Machine-learning estimates for real and hypothetical materials (not first-principles results).

* Mg3ZnO4 (P-43m), Al on Mg's site: ML-r2SCAN with HSE06 band edges (remark: further charges may be stable) transition level ε(+1/0) measured from the VBM 4.3 eV
* copper aluminum oxide (CuAlO<sub>2</sub>) (R-3m, No. 166), aluminum-site silicon (Si<sub>Al</sub>): ML-r2SCAN with HSE06 band edges (remark: further charges may be stable) transition level ε(+1/0) measured from the VBM 3.3 eV
* YAsO4 (C2/c), Y vacancy: ML-r2SCAN with HSE06 band edges (remark: further charges may be stable) transition level ε(+1/0) measured from the VBM 1.3 eV
* zinc orthostannate (Zn<sub>2</sub>SnO<sub>4</sub>) (Imma, No. 74), tin-site indium (In<sub>Sn</sub>): ML-r2SCAN with HSE06 band edges (remark: further charges may be stable) transition level ε(+1/0) measured from the VBM 0.3 eV
* Ge1 O6 S2 (P2<sub>1</sub>/c, No. 14), sulfur-site chromium (Cr<sub>S</sub>): ML-DFT-HSE06 (remark: further charges may be stable) transition level ε(+1/0) measured from the VBM 1.6 eV
* MgAgSbTe3 (P21/m), interstitial Te: ML-r2SCAN+rVV10 with HSE06 band edges (remark: further charges may be stable) transition level ε(+1/0) measured from the VBM 0.3 eV
* yttrium orthovanadate (YVO<sub>4</sub>) (I4<sub>1</sub>/amd, No. 141), yttrium-site zirconium (Zr<sub>Y</sub>): ML-r2SCAN with HSE06 band edges (remark: further charges may be stable) transition level ε(+1/0) measured from the VBM 3.7 eV
* lithium orthothioborate (Li<sub>3</sub>BS<sub>3</sub>) (Pnma, No. 62), sulfur-site phosphorus (P<sub>S</sub>): ML-r2SCAN with HSE06 band edges (remark: further charges may be stable) transition level ε(+1/0) measured from the VBM 1.3 eV
* Hg1 Mg1 Te2 (Cm, No. 8), tellurium self-interstitial (Te<sub>i</sub>): ML-DFT-HSE06 (remark: further charges may be stable) transition level ε(+1/0) measured from the VBM 0.4 eV
* calcium stannate (CaSnO<sub>3</sub>) (I4/mcm, No. 140), interstitial hydrogen (H<sub>i</sub>): ML-r2SCAN with HSE06 band edges (remark: further charges may be stable) transition level ε(+1/0) measured from the VBM 4.0 eV
* As3 K1 Mn4 (Ibam, No. 72), interstitial hydrogen (H<sub>i</sub>): ML-r2SCAN+rVV10 with HSE06 band edges (remark: further charges may be stable) transition level ε(+1/0) measured from the VBM 0.6 eV
* In1 N3 W1 (R3c, No. 161), nitrogen-site oxygen (O<sub>N</sub>): ML-DFT-HSE06 (remark: further charges may be stable) transition level ε(+1/0) measured from the VBM 2.1 eV
* Sc2CBr2 (P-3m1), interstitial C: ML-r2SCAN+rVV10 with HSE06 band edges (remark: further charges may be stable) transition level ε(+1/0) measured from the VBM 0.9 eV
* TiSnO4 (Cm), Cl on O's site: ML-r2SCAN with HSE06 band edges (remark: further charges may be stable) transition level ε(+1/0) measured from the VBM 3.2 eV
* Hg1 S2 Zn1 (Pmn2<sub>1</sub>, No. 31), zinc-site aluminum (Al<sub>Zn</sub>): ML-DFT-HSE06 (remark: further charges may be stable) transition level ε(+1/0) measured from the VBM 1.5 eV
* aluminum nitride (AlN) (P6<sub>3</sub>mc, No. 186), nitrogen self-interstitial (N<sub>i</sub>): ML-DFT-r2SCAN (remark: further charges may be stable) transition level ε(+1/0) measured from the VBM 2.2 eV
* Cs1 Se3 Te1 (P2<sub>1</sub>/c, No. 14), selenium-site antimony (Sb<sub>Se</sub>): ML-DFT-HSE06 (remark: further charges may be stable) transition level ε(+1/0) measured from the VBM 0.2 eV
* Cd2SnO4 (Fddd), Sn vacancy: ML-DFT-HSE06 (remark: further charges may be stable) transition level ε(+1/0) measured from the VBM 1.4 eV
* BaO (P63/mmc), Cl on O's site: ML-DFT-HSE06 (remark: further charges may be stable) transition level ε(+1/0) measured from the VBM 3.8 eV
* O7 Pd2 Pr2 (Fd-3m, No. 227), praseodymium vacancy (V<sub>Pr</sub>): ML-DFT-HSE06 (remark: further charges may be stable; 4f levels left out) transition level ε(+1/0) measured from the VBM 0.6 eV
* Ga2 Ge1 S1 (I-42d, No. 122), germanium self-interstitial (Ge<sub>i</sub>): ML-r2SCAN with HSE06 band edges (remark: further charges may be stable) transition level ε(+1/0) measured from the VBM 0.9 eV
* Bi1 In1 Se1 (Pnma, No. 62), selenium-site chlorine (Cl<sub>Se</sub>): ML-r2SCAN+rVV10 with HSE06 band edges (remark: further charges may be stable) transition level ε(+1/0) measured from the VBM 1.0 eV
* dicalcium plumbide (Ca<sub>2</sub>Pb) (Pnma, No. 62), lead-site antimony (Sb<sub>Pb</sub>): ML-DFT-HSE06 (remark: further charges may be stable) transition level ε(+1/0) measured from the VBM 0.3 eV
* Rb3 Sb1 Se3 (P2<sub>1</sub>3, No. 198), rubidium vacancy (V<sub>Rb</sub>): ML-r2SCAN+rVV10 with HSE06 band edges (remark: further charges may be stable) transition level ε(+1/0) measured from the VBM 0.5 eV